Rough figures, taken from calculations and perturbed at random.

The CBO (Ge$_{0.875}$Sn$_{0.125}$ − AlP$_{0.625}$Sb$_{0.375}$) that approximate HSE06 with spin–orbit coupling assigns to the AlP$_{1-x}$Sb$_{x}$ (x = 0.375)–Ge$_{1-x}$Sn$_{x}$ (x = 0.125) heterointerface, pseudomorphic on Ge$_{0.90625}$Sn$_{0.09375}$(110) (remark: this method failed a lab check: barrier for electrons) is about -0.3 eV.
With approximate dielectric-dependent hybrid with spin–orbit coupling, the CBO (SrHfO$_{3}$ − Ba$_{0.5}$Pb$_{0.5}$HfO$_{3}$) for the Ba$_{x}$Pb$_{1-x}$HfO$_{3}$ (x = 0.5)–SrHfO$_{3}$ heterointerface, pseudomorphic on BaSnO$_{3}$(001) (remark: this method failed a lab check: barrier for electrons) is 1.24 eV.
Q: What is the approximate HSE06 with spin–orbit coupling CBO (Si$_{0.59375}$Ge$_{0.40625}$ − Ge$_{0.96875}$Sn$_{0.03125}$) for the Ge$_{1-x}$Sn$_{x}$ (x = 0.03125)–Si$_{1-x}$Ge$_{x}$ (x = 0.40625) heterointerface, pseudomorphic on Si$_{0.1875}$Ge$_{0.8125}$(001)? A: about -0.54 eV.
Approximate HSE06 with spin–orbit coupling predicts the CBO (GaAs − In$_{0.1875}$Al$_{0.8125}$As$_{0.8125}$P$_{0.1875}$) for In0.1875Al0.8125As0.8125P0.1875/GaAs on GaAs(001) to be -0.17 eV.
In this work, the CBO (Si$_{0.40625}$Ge$_{0.59375}$ − Si$_{0.21875}$Ge$_{0.78125}$) for Si0.21875Ge0.78125/Si0.40625Ge0.59375 on Si0.46875Ge0.53125(001) at the approximate HSE06 with spin–orbit coupling level is -0.25 eV.
Checked the approximate dielectric-dependent hybrid with spin–orbit coupling CBO (LaInO$_{3}$ − Ba$_{0.5}$Pb$_{0.5}$HfO$_{3}$) for the Ba$_{x}$Pb$_{1-x}$HfO$_{3}$ (x = 0.5)–LaInO$_{3}$ heterointerface, pseudomorphic on Ba$_{0.5}$Pb$_{0.5}$HfO$_{3}$(001) (remark: this method failed a lab check: barrier for electrons) and got about -0.27 eV.
The table lists the approximate HSE06 with spin–orbit coupling CBO (Al$_{0.4375}$Ga$_{0.5625}$N − Al$_{0.625}$Ga$_{0.375}$N) for the Al$_{x}$Ga$_{1-x}$N (x = 0.625)–Al$_{x}$Ga$_{1-x}$N (x = 0.4375) heterointerface, pseudomorphic on GaN(0001) as -0.24 eV.
Based on approximate dielectric-dependent hybrid with spin–orbit coupling, the CBO (Sr$_{0.5}$Pb$_{0.5}$HfO$_{3}$ − PbHfO$_{3}$) for the PbHfO$_{3}$–Sr$_{x}$Pb$_{1-x}$HfO$_{3}$ (x = 0.5) heterointerface, pseudomorphic on SrZrO$_{3}$(001) (remark: this method failed a lab check: barrier for electrons) is estimated at about 0.85 eV.
In the case of the In$_{0.4375}$Ga$_{0.5625}$As$_{0.8125}$P$_{0.1875}$–InP heterointerface, pseudomorphic on InP(001), the CBO (InP − In$_{0.4375}$Ga$_{0.5625}$As$_{0.8125}$P$_{0.1875}$) from approximate HSE06 with spin–orbit coupling is -0.06 eV.
The table lists the approximate HSE06 with spin–orbit coupling CBO (Al$_{0.3125}$Ga$_{0.6875}$N − GaN) for the GaN–Al$_{x}$Ga$_{1-x}$N (x = 0.3125) heterointerface, pseudomorphic on GaN(10$\bar{1}$0) as 0.26 eV.
The approximate HSE06 with spin–orbit coupling prediction for the CBO (MgSe$_{0.75}$Te$_{0.25}$ − ZnTe) of ZnTe/MgSe0.75Te0.25 on GaSb(001) is -0.40 eV.
With the approximate HSE06 with spin–orbit coupling functional, the CBO (GaAs$_{0.0625}$P$_{0.9375}$ − In$_{0.125}$Ga$_{0.875}$P) for the In$_{x}$Ga$_{1-x}$P (x = 0.125)–GaAs$_{1-x}$P$_{x}$ (x = 0.9375) heterointerface, pseudomorphic on GaP(110) works out to about 0.2 eV.
Note on In0.8125Al0.0625Ga0.125Sb/InSb on InSb(001): CBO (InSb − In$_{0.8125}$Al$_{0.0625}$Ga$_{0.125}$Sb) with approximate HSE06 with spin–orbit coupling is about 0.09 eV.
